Estimated by a model fitted to DFT

We ran ML-r2SCAN+rVV10 on hexagonal Hf5Si3(10-10) on a rhombohedral thallium bismuth telluride (10-14) substrate (remark: this method failed a lab check: work of separation) and found that its interface separation energy is 2.31 J m⁻².

We ran ML-r2SCAN+rVV10 on I41md NbAs(101) on Pm-3m MgAg(100) and found that its interface separation energy is 2.04 J m⁻².

We ran ML-r2SCAN+rVV10 on cubic rubidium oxide (111) on a trigonal silica(10-11) substrate and found that its interface separation energy is 1.03 J m⁻².

When body-centered cubic sodium(100) on a cubic Mg3NF3(100) substrate is calculated with ML-r2SCAN+rVV10 (remark: this method failed a lab check: work of separation), the interface separation energy is 0.57 J m⁻².

We ran ML-r2SCAN+rVV10 on body-centered cubic niobium(100) on a cubic strontium titanate (110) substrate (remark: this method failed a lab check: work of separation) and found that its interface separation energy is 2.35 J m⁻².

We ran ML-r2SCAN+rVV10 on cubic zirconium nitride (100) on a cubic carbon(100) substrate (remark: this method failed a lab check: work of separation) and found that its interface separation energy is 3.07 J m⁻².

When L12 trinickel silicide (110) on a tetragonal Nb3B2(100) substrate is calculated with ML-r2SCAN+rVV10, the interface separation energy is 4.83 J m⁻².

When Pm-3m KMgF3(110) on Pa-3 PtP2(100) is calculated with ML-r2SCAN+rVV10, the interface separation energy is 0.55 J m⁻².

When cubic ytterbium(111) on an orthorhombic perovskite potassium niobate (010) substrate is calculated with ML-r2SCAN+rVV10 (remark: this method failed a lab check: work of separation), the interface separation energy is 1.67 J m⁻².

When tetragonal barium molybdate (001) on a cubic cobalt(II,III) oxide (100) substrate is calculated with ML-r2SCAN+rVV10, the interface separation energy is 1.46 J m⁻².

We ran ML-r2SCAN+rVV10 on R3c BiAlO3(11-20) on P63mc CdSe(11-20) and found that its interface separation energy is 0.55 J m⁻².

We ran ML-r2SCAN+rVV10 on hexagonal SrAgP(10-12) on a rhombohedral LaCuO2(11-20) substrate and found that its interface separation energy is 0.96 J m⁻².

When antimony(0001) on anti-CdI2-structured tantalum hemicarbide (01−12) is calculated with ML-r2SCAN+rVV10 (remark: this method has passed no lab check, and failed one on pairs that react), the work of interfacial separation per unit area is 2.27 J m⁻².

When Pm-3m YbHg(100) on P6322 BaAl2O4(0001) is calculated with ML-r2SCAN+rVV10 (remark: this method failed a lab check: work of separation), the interface separation energy is 1.7 J m⁻².

We ran ML-r2SCAN+rVV10 on hafnium(0001) on orthorhombic perovskite-structured lanthanum scandate (100) (remark: this method failed a lab check: a work of adhesion's change between two substrates) and found that its work of interfacial separation per unit area is 2.19 J m⁻².

When bct indium(101) on a full-Heusler Co2FeAl(111) substrate is calculated with ML-r2SCAN+rVV10, the interface separation energy is 2.63 J m⁻².